Surrogate-model predictions

LaCu2(0001) (P6/mmm)/TiW(111) (Fd-3m) [bcc (111)] stack / surrogate r2SCAN+rVV10 / ideal work of separation (W_sep): 3.93 J m-2
CuAu(101) bonded to β-silicon nitride-type Si3N4(0001) / surrogate r2SCAN+rVV10 (remark: this method failed its lab check) / separation work: 1.31 J m-2
BaSnF6(11-20) (R-3)/Na2HgO2(001) (I4/mmm) stack / surrogate r2SCAN+rVV10 / ideal work of separation (W_sep): 0.38 J m-2
Dy(0001) (P6_3/mmc)/HfMo2(111) (Fd-3m) stack / surrogate r2SCAN+rVV10 / ideal work of separation (W_sep): 3.79 J m-2
P-3m1 TiSe2(0001) on P-3m1 MgO2H2(0001) / surrogate r2SCAN+rVV10 (remark: this method failed a lab check: work of separation) / ideal work of separation (W_sep): 0.3 J m-2
HgCdO2(100) (C2/m)/Cs2GeF6(111) (Fm-3m) stack / surrogate r2SCAN+rVV10 / ideal work of separation (W_sep): 0.26 J m-2
Ta2Si(112) (I4/mcm)/BaAu2O4(110) (I4_1/a) stack / surrogate r2SCAN+rVV10 (remark: this method failed a lab check: work of separation) / ideal work of separation (W_sep): 4.48 J m-2
IrSi(010) (Pnma)/Ti3AlC2(0001) (P6_3/mmc) stack / surrogate r2SCAN+rVV10 / ideal work of separation (W_sep): 5.18 J m-2